# Values estimated by a neural network for real and hypothetical materials (not simulated directly)

ML-r²SCAN+rVV10 gives rhombohedral KErTe2(10-14) covered by tetragonal ZrO2(001) (remark: this method failed a lab check) a work of separation of 0.69 J/m2.

ML-r2SCAN predicts that a neutral Sc-site vacancy in Sc2RuB6 (space group Pbam) (at the Sc-rich extreme) has an E_form of 4.91 eV.

ML-r²SCAN+rVV10 with HSE06 band edges gives monoclinic Te2O5(001) on hexagonal BeS(0001)A a valence band offset of Te2O5 with respect to BeS of -1.34 eV.

ML-r²SCAN+rVV10 gives Cd5As2O2 (space group Ima2) a bulk modulus K of 71 GPa.

ML-r2SCAN gives the KLi3Y2O5 (131) surface (space group Cmcm) a surface energy of 0.93 J/m2.

ML-r2SCAN gives In3HfPt4PbBi3 (space group I222) a bulk modulus K of 100 GPa.

ML-r2SCAN gives YPd2P (space group P6222) (remark: without LO-TO splitting) an ω_max(Γ) of 334 cm-1.

an ML model of a learned potential gives amorphous 68.4SiO2·26.3TiO2·5.3Sc2O3 a mass density of 2.60 g/cm³.

ML-r2SCAN gives amorphous S67Y22Ge11 oxynitride with 26% N (remark: a learned potential made the glass) a ΔE_form of -2.04 eV per atom.

ML-r2SCAN predicts that the (100) surface of AcCu2Si2 (space group I4/mmm) has a surface energy of 1.33 J/m2.

ML-r²SCAN+U gives TiFe4P12O36 (space group P1) a predicted band gap E_g of 1.13 eV.

ML-r²SCAN+rVV10 gives hexagonal TaSi2(0001) covered by cubic Laves phase YPt2(111) (remark: this method failed a lab check) a work of separation of 3.80 J/m2.